The following values are all machine-learning estimates of the named functional's results, rather than calculations or measurements. Some random noise has been added.

System: the As-Ru pair (As(S)–Ru(i)) in 2H-tungsten disulphide (P63/mmc, #194); functional: ML-estimated HSE06; Eb (energy released on pairing) for neutral pair from neutral constituents: 1.9 eV.
According to ML-estimated HSE06, the sequential binding energy (energy with which the preformed neutral cluster holds one further neutral interstitial) for the complex formed when an extra Al atom between lattice sites joins the vacancy-dopant cluster N2V in silicon equals 3.98 eV.
Modelling W on Ge's site next to interstitial Pt in alpha-quartz GeO2 (P3121) with ML-estimated HSE06, one finds that the binding energy Eb (isolated defects minus complex) for neutral defects is 4.57 eV.
ML-estimated HSE06 association energy (neutral defects, positive means attraction) for Zn-site Li complexed with Se-site Br in zinc selenide (ZnSe): 2.9 eV.
For reference, the ML-estimated HSE06 binding energy (positive if they attract) (between neutral defects) for an Al–Ti defect pair (Al_i–Ti_Ge) in α-Ge is about 1.35 eV.
At the ML-estimated r2SCAN+rVV10 level, the relaxed interfacial work of separation for the Ir(111)/SrF2(110) junction incorporating O at 0.27 monolayer coverage (remark: this method failed a lab check: a work of adhesion's change between two substrates) is 0.5 J/m^2.
At the ML-estimated HSE06 level, the pairing energy for neutral defects (energy cost of separating the pair) for the (Pd_i–Ni_Si) defect complex in elemental silicon is about 1.8 eV.
What does ML-estimated r2SCAN give for the segregation energy (minimum dopant energy over interface sites minus its energy within the semiconductor) of interstitial Hf at the Si(110) face beneath a layer of ScGe (CrB type) (remark: an idealized interface)? -2.64 eV.
For vanadium at an interstitial site sitting between the a-Mg0.8Al0.2O1.1 film and the Si(001) surface (remark: an idealized interface; a learned potential made the glass), we find the ML-estimated r2SCAN interfacial segregation energy to be 0.6 eV.
For a vacancy decorated with one Zn on adjacent substitutional sites in diamond cubic silicon (Fd-3m) after capturing a single Ti interstitial, the interstitial detachment energy (cost of moving the added interstitial far from the cluster, all species neutral) at the ML-estimated HSE06 level of theory is 2.60 eV.
ML-estimated r2SCAN+rVV10 relaxed work of adhesion for Na(110)/SnO(001) with 10.4 atoms of Cl per square nanometre between film and substrate (remark: this method failed a lab check: a work of adhesion's change between two substrates): 0.3 J/m^2.
We report the ML-estimated r2SCAN+rVV10 relaxed adhesion energy (work per area to split the interface, minimized over which surface keeps the impurity) for Pd(001) on β-silicon nitride-type Si3N4(0001) with O at 12.0 atoms per nm² where the two meet (remark: this method failed its lab check) as about 2.5 J/m^2.
